Machine-learning estimates, not calculations

{"compound": "polar orthorhombic HfO2", "system": "B_Hf-Zr_Hf complex", "method": "estimated HSE06", "remark": "shallow levels aren't counted", "transition level above valence band (0/-1) [eV]": 1.1}